Estimates for ideal, clean interfaces

formula  theory  remark  result
Cc Cu2GeSe3(010) on Pnma CaTiO3(001)  surrogate r2SCAN+rVV10  -  work of separation (WoS) 0.9 J/m2
P4/nmm TaMoN(001) on I4/mcm Zr2Si(001)  surrogate r2SCAN+rVV10  -  work of separation (WoS) 3.1 J/m2
P21/c MoO2(10-1) on R-3m Sb2Te3(0001)  surrogate r2SCAN+rVV10  this method failed a lab check: work of separation  work of separation (WoS) 0.3 J/m2
orthorhombic indium monosulfide (100) on a tetragonal AgIn5Se8 (001) substrate  surrogate r2SCAN+rVV10  -  work of separation (WoS) 0.2 J/m2
Pm-3m BaZrO3(110) on I-42d MgSiAs2(101)  surrogate r2SCAN+rVV10  -  work of separation (WoS) 1.2 J/m2
cubic cobalt aluminide (110) on a tetragonal BST50 (100) [perovskite (110)] substrate  surrogate r2SCAN+rVV10  this method failed a lab check: work of separation  work of separation (WoS) 1.4 J/m2
cubic indium phosphide (100) on a cubic cadmium selenide (110) substrate  surrogate r2SCAN+rVV10  -  work of separation (WoS) 0.7 J/m2
tetragonal K2HgO2 (001) on a cubic silicon (100) substrate  surrogate r2SCAN+rVV10  -  work of separation (WoS) 2.7 J/m2
I4/mmm In(101) on R-3m SrCN2(11-20)  surrogate r2SCAN+rVV10  this method failed a lab check: work of separation  work of separation (WoS) 0.6 J/m2
hexagonal LaZn5 (11-21) on a cubic SrTl (111) substrate  surrogate r2SCAN+rVV10  -  work of separation (WoS) 1.6 J/m2
cubic yttrium dodecaboride (111) on a hexagonal iron monostannide (10-10) substrate  surrogate r2SCAN+rVV10  -  work of separation (WoS) 3.4 J/m2
calcium (111) on germanium dioxide (100) (rutile type)  surrogate r2SCAN+rVV10  this method failed a lab check: a work of adhesion's change between two substrates  interfacial cleavage energy 2.5 J/m2